Estimated by a model fitted to DFT

With ML-estimated r²SCAN+rVV10, we obtain for a cubic NbN(100)/hexagonal TiSe(101̄0) junction a work of separation W_sep of 1 J/m².
Calculations on a cubic Nb₃Al₂C(110)/cubic Ca₃SnO(110) junction with ML-estimated r²SCAN+rVV10 (remark: this method failed a lab check: work of separation) yield a work of separation W_sep of 1.8 J/m².
Calculations on an orthorhombic SrSnO₃(010)/cubic ZnGa₂O₄(100) junction with ML-estimated r²SCAN+rVV10 yield a work of separation W_sep of 2.2 J/m².
Calculations on an orthorhombic SrCaGe(001)/rhombohedral ZnSnF₆(011̄2) junction with ML-estimated r²SCAN+rVV10 yield a work of separation W_sep of 1.9 J/m².
With ML-estimated r²SCAN+rVV10, we obtain for a fcc Pb(100)/monoclinic CoGe(100) junction a work of separation W_sep of 1.6 J/m².
With ML-estimated r²SCAN+rVV10, we obtain for a tetragonal MoSi₂(001)/tetragonal CdSiAs₂(110) junction (remark: this method failed a lab check: work of separation) a work of separation W_sep of 1.4 J/m².
Calculations on a cubic PrB₆(111)/cubic Ni₃Ge(111) junction with ML-estimated r²SCAN+rVV10 yield a work of separation W_sep of 2.5 J/m².
With ML-estimated r²SCAN+rVV10, we obtain for a monoclinic Co₂Al₉(001)/tetragonal CdSiAs₂(101) junction (remark: this method failed a lab check: work of separation) a work of separation W_sep of 1.2 J/m².
With ML-estimated r²SCAN+rVV10, we obtain for a trigonal SiTe₂(101̄0)/hexagonal ScB₂(101̄1) junction a work of separation W_sep of 1.6 J/m².
With ML-estimated r²SCAN+rVV10, we obtain for a cubic AlAs(111)B/rock-salt KH(100) junction a work of separation W_sep of 1 J/m².
Calculations on a tetragonal MoO₂(100)/thortveitite-type Lu₂Si₂O₇(110) junction with ML-estimated r²SCAN+rVV10 (remark: this method failed a lab check: work of separation) yield a work of separation W_sep of 0.9 J/m².
Calculations on a B20 PdGa(110)/tetragonal SnF₄(001) junction with ML-estimated r²SCAN+rVV10 (remark: this method failed a lab check: work of separation) yield a work of separation W_sep of 0.8 J/m².
Calculations on P63/mmc V2AlC(10-10) on P-3m1 ZrSe2(0001) with ML-estimated r²SCAN+rVV10 (remark: this method failed a lab check: work of separation) yield a work of separation W_sep of 0.7 J/m².
Calculations on a rhombohedral MgCN₂(011̄2)/SiO₂(001) [I4̄2d] junction with ML-estimated r²SCAN+rVV10 yield a work of separation W_sep of 1.2 J/m².
With ML-estimated r²SCAN+rVV10, we obtain for a hexagonal WN(0001)/monoclinic ZrS₃(001) junction (remark: this method failed a lab check: work of separation) a work of separation W_sep of 2.6 J/m².
With ML-estimated r²SCAN+rVV10, we obtain for a tetragonal NbTe₄(111)/orthorhombic SrSi₆N₈(010) junction (remark: this method failed a lab check: work of separation) a work of separation W_sep of 0.9 J/m².
Calculations on Cmcm BaZnOS(010) on P63/m Si3N4(10-10) with ML-estimated r²SCAN+rVV10 yield a work of separation W_sep of 1.1 J/m².
With ML-estimated r²SCAN+rVV10, we obtain for a cubic SrPd₂(100)/hexagonal Hf₅Al₃N(101̄0) junction a work of separation W_sep of 2.9 J/m².
Calculations on a B2 YAg(110)/α-Ta(100) junction with ML-estimated r²SCAN+rVV10 yield a work of separation W_sep of 2.7 J/m².
With ML-estimated r²SCAN+rVV10, we obtain for P-3m1 ZrTe2(0001) on Pm-3n Mo3Si(111) a work of separation W_sep of 1.8 J/m².
Calculations on Fm-3m InTe(111) on P6/mmm NbAu2(11-20) with ML-estimated r²SCAN+rVV10 yield a work of separation W_sep of 1.8 J/m².
With ML-estimated r²SCAN+rVV10, we obtain for Pm-3m TiTc(110) on P63/mmc Ti3AlC2(0001) a work of separation W_sep of 4.6 J/m².
Calculations on a hexagonal AuSn(0001)/hexagonal NbB₂(0001) junction with ML-estimated r²SCAN+rVV10 yield a work of separation W_sep of 3.4 J/m².
Calculations on R-3c Ni3C(10-14) on Pm-3m HoTl(110) with ML-estimated r²SCAN+rVV10 yield a work of separation W_sep of 3.5 J/m².